Estimates, from a fitted model

# ML-estimated a lattice parameter [Angstrom]; ML-estimated thermal conductivity [W m⁻¹ K⁻¹]; ML-estimated enthalpy of formation [eV/atom]; ML-estimated characteristic Debye temperature [K]
Sr3YbSb2O9 (P63/mmc), 6.57, 2.9, -2.83, 420
Dy3Al5S12 (Ia-3d), 12.39, 2.8, -1.75, 380
PrPd4Si12 (Im-3), 8.27, 10, -0.37, 360
FeGa2.69Al0.31 (P42/mnm), 6.207, 4.0, -0.22, 410
CrBiRh (F-43m), 6.47, 5.3, -0.14, 210
MgAl13 (Fm-3c), 8.00, 80, -0.03, 440
Nb2Rh (P63/mmc), 4.210, 16, -0.26, 310
Tl2GeB2Ru5 (P4/mbm), 8.08, 14, -0.11, 290
Ti1.61Zr3.39Ge3 (P63/mcm), 7.66, 13, -0.87, 410
ZrTi2 (Fd-3m), 6.41, 15, -0.03, 290
Cs2CuCl2.3Br1.7 (I4/mmm), 5.887, 0.72, -1.61, 120
KSbHg3O6 (R-3c), 10.45, 1.3, -1.09, 200
Mn3Ir0.16SiCo0.84 (P213), 6.86, 5.4, -0.28, 510
Rb5As5Se12 (P-4), 10.43, 0.9, -0.62, 140
RbMgSb (P4/nmm), 4.865, 2.9, -0.67, 220
CrFe4Si8 (I4/mmm), 4.771, 9, -0.33, 730
Ta4BaO11 (R3), 6.52, 2.4, -3.20, 310
Cs2LiPrCl6 (Fm-3m), 10.13, 0.61, -2.49, 190
Ge2Mg (P-62c), 6.40, 13, -0.12, 290
ReP (P63/mmc), 3.521, 26, -0.38, 400
BaMgS2 (P3221), 5.771, 1.9, -2.04, 290
CeInZn (P63/mmc), 4.762, 2.4, -0.50, 240
Rb0.93Li0.68V1.32F6 (Fd-3m), 9.56, 1.4, -3.23, 320
Sr3MnIrO7 (I4/mmm), 6.090, 1.9, -2.40, 380
Ca0.7Ce0.3Co1.235Ir0.665As2 (I4/mmm), 4.611, 5.6, -0.71, 280
Li2MgZrO4 (Fm-3m), 5.337, 4.5, -3.06, 660
Ca13B6N12H8 (P63/m), 6.051, 5.3, -1.09, 460
In0.96Ne0.04 (Fm-3m), 8.73, 43, -0.04, 120
Hf(AgP)2 (P-3m1), 3.961, 11, -0.53, 260
MgB1.53C0.47 (P6/mmm), 3.260, 26, -0.31, 1000
MgP3 (R-3m), 6.93, 5.0, -0.42, 410
La6Mn23 (Fm-3m), 7.32, 3.3, -0.06, 270